Within ML-r2SCAN+rVV10 with HSE06 band edges, a vacancy on the Au sublattice (V_Au) in Au3 K1 S2 (No. 164) (remark: further charges may be stable) is found to have a charge-state transition level (0/-) referenced to the VBM of 0.30 eV. Within ML-r2SCAN+rVV10 with HSE06 band edges, Cd vacancy in Cu2CdSiS2Se2 (Fmm2) (remark: further charges may be stable) is found to have a charge-state transition level (0/-) referenced to the VBM of 0.05 eV. Within ML-DD-RSH-CAM, P vacancy in CdAlPS (R3m) (remark: further charges may be stable) is found to have a charge-state transition level (0/-) referenced to the VBM of 2.16 eV. Within ML-DFT-HSE06, a Se-for-Br substitution (Se_Br) in Br7 Nb3 S1 (No. 156) (remark: further charges may be stable) is found to have a charge-state transition level (0/-) referenced to the VBM of 0.98 eV. Within ML-r2SCAN+rVV10 with HSE06 band edges, a C-for-Sb substitution (C_Sb) in Ga4 Hg1 Sb4 Te1 (No. 160) (remark: further charges may be stable) is found to have a charge-state transition level (0/-) referenced to the VBM of 0.01 eV. A Cl-for-S substitution (Cl_S) in Al1 As1 S1 Zn1 (No. 160) was studied in ML-DFT-HSE06 (remark: further charges may be stable), where its charge-state transition level (0/-) referenced to the VBM equals 2.20 eV. A vacancy on the Sn sublattice (V_Sn) in H1 In1 Ra1 Sn1 (No. 156) was studied in ML-DFT-HSE06 (remark: further charges may be stable), where its charge-state transition level (0/-) referenced to the VBM equals 0.46 eV. Within ML-DD-RSH-CAM, a vacancy on the Se sublattice (V_Se) in Al2 S1 Se2 (No. 109) (remark: further charges may be stable) is found to have a charge-state transition level (0/-) referenced to the VBM of 3.45 eV. Within ML-r2SCAN+rVV10 with HSE06 band edges, a N-for-Se substitution (N_Se) in Ag3 Se4 V1 (No. 215) (remark: further charges may be stable) is found to have a charge-state transition level (0/-) referenced to the VBM of 0.37 eV. Within ML-r2SCAN with HSE06 band edges, Nb on Sn's site in Cd2Sn2AsP3 (C2) (remark: further charges may be stable) is found to have a charge-state transition level (0/-) referenced to the VBM of 1.07 eV. Within ML-DFT-HSE06, an I-for-Se substitution (I_Se) in Sc2 Se3 (No. 70) (remark: further charges may be stable) is found to have a charge-state transition level (0/-) referenced to the VBM of 1.86 eV. Within ML-r2SCAN with HSE06 band edges, interstitial Sn in SrCaSn (Pnma) (remark: further charges may be stable) is found to have a charge-state transition level (0/-) referenced to the VBM of 0.52 eV. A C-for-P substitution (C_P) in Cd2 Ge1 P4 Si1 (No. 82) was studied in ML-DFT-HSE06 (remark: further charges may be stable), where its charge-state transition level (0/-) referenced to the VBM equals 0.08 eV. A N-for-Se substitution (N_Se) in Al2 Bi1 Se4 (No. 126) was studied in ML-DFT-HSE06 (remark: further charges may be stable), where its charge-state transition level (0/-) referenced to the VBM equals 0.63 eV. Within ML-DD-RSH-CAM, a Nb-for-W substitution (Nb_W) in Se2 W1 (No. 194) (remark: further charges may be stable) is found to have a charge-state transition level (0/-) referenced to the VBM of 0.12 eV. Within ML-r2SCAN with HSE06 band edges, a Ta-for-vanadium substitution (Ta_V) in Bi1 Ca2 O6 V1 (No. 36) (remark: further charges may be stable) is found to have a charge-state transition level (0/-) referenced to the VBM of 3.74 eV. Within ML-r2SCAN with HSE06 band edges, a Li-for-Hg substitution (Li_Hg) in ordered Mg0.75Hg0.25Se (No. 121) (remark: further charges may be stable) is found to have a charge-state transition level (0/-) referenced to the VBM of 0.63 eV. A Si-on-Sn antisite defect (Si_Sn) in ordered Sn0.5Si0.5O2 (No. 141) was studied in ML-PBE0 (remark: further charges may be stable), where its charge-state transition level (0/-) referenced to the VBM equals 4.84 eV. A vacancy on the Zr sublattice (V_Zr) in Ba1 S6 Y2 Zr1 (No. 146) was studied in ML-r2SCAN with HSE06 band edges (remark: further charges may be stable), where its charge-state transition level (0/-) referenced to the VBM equals 1.31 eV. Within ML-r2SCAN+rVV10 with HSE06 band edges, an O-on-Ga antisite defect (O_Ga) in Ga1 O6 Sc1 Te1 (No. 15) (remark: further charges may be stable) is found to have a charge-state transition level (0/-) referenced to the VBM of 2.52 eV. A vacancy on the S sublattice (V_S) in CsCa(S3)3·H2O (No. 2) was studied in ML-DD-RSH-CAM (remark: further charges may be stable), where its charge-state transition level (0/-) referenced to the VBM equals 3.33 eV. An In-for-Zn substitution (In_Zn) in Al2 O4 Zn1 (No. 227) was studied in ML-r2SCAN with HSE06 band edges (remark: further charges may be stable), where its charge-state transition level (0/-) referenced to the VBM equals 5.77 eV. A F-for-O substitution (F_O) in O4 Sn1 Zr1 (No. 109) was studied in ML-DFT-HSE06 (remark: further charges may be stable), where its charge-state transition level (0/-) referenced to the VBM equals 3.91 eV. Within ML-DD-RSH-CAM, a N-for-S substitution (N_S) in Cu2 Hg1 S1 Se3 Si1 (No. 8) (remark: further charges may be stable) is found to have a charge-state transition level (0/-) referenced to the VBM of 0.65 eV.